Estimates, from a fitted model

Table. ML-estimated rigidity modulus [GPa].
Fe2.925Ca0.081Mg0.069Al1.89Mo0.01Si3O12 | 90
TaN0.784O0.196 | 160
Nd2SrGa2O7 (I4/mmm) | 80
Gd2BaAl2O7 (I4/mmm) | 100
Mn3Ga2Mo2Se3O16 | 27
BaCd2 | 13
Sb2MnN | 32
CaMn5 | 45
Ti0.98N0.02B1.97 | 260
Co0.8Zn0.2F2 | 37
Ti3Si0.2Ge0.8C2 | 130
SnCl4 (Fdd2) | 4.4
Ba3CaPd3 | 13
Ce2P6S19 | 11
Bi0.52Sb1.48Te3 | 19
Zr1.5Ni2Sn1.5 | 69
Ti1.6Zr0.4SnC | 90
LiIn5O8 (P-1) | 56
SrOs2NBi (P-3m1) | 55
Ti3Si0.3Ge0.7C2 | 130
Nb3RhC2 | 120
Si4C | 90
Al0.8Ti6.32As0.44Sb0.44 | 59
Al2(FeSn)3 | 59
Eu2S3 | 34
Al5Cu6 | 59
Be3P2 (P-3m1) | 73
BaAsBr3F22 | 6.6
Ge6Yb4Zn5 (Cmc21) | 35
YAu5 (P6/mmm) | 34
MnZn2 | 46
ZrSiSe0.8O3.2 | 59